Estimates, from a fitted model

For each compound: ML-estimated a lattice parameter [Å]; ML-estimated bulk modulus [GPa]
TbB10Mo2 (I4/mmm, tetragonal) | 7.30, 226
Co0.06Fe3.24Sn (P63/mmc, hexagonal) | 5.541, 110
Sn2ZrCu5 (P63/mmc, hexagonal) | 5.413, 113
HfFeMo (P63/mmc) | 4.862, 181
FeCuAl3 (I4mm, tetragonal) | 5.456, 129
LiCu3 (Pm-3m, cubic) | 3.774, 93
MnCuO3 (R-3) | 5.402, 141
SmCo2Si2 (I4/mmm, tetragonal) | 3.912, 130
TaMn2AlO6 (R3, rhombohedral) | 5.418, 176
Gd6NbSn2 (P-62m, hexagonal) | 8.10, 54
MgF4 (Pa-3, cubic) | 5.225, 31.3
K0.9Cs0.1B5.67 (Pm-3m) | 4.323, 125
CaAu2Sn2 (I4/mmm) | 4.568, 71
EuPd3B0.304Si0.016 (Pm-3m, cubic) | 5.390, 128
Rb2LiIrC6N6 (Fm-3m, cubic) | 9.97, 25.1
CuBiPt2 (P4/mmm, tetragonal) | 4.195, 148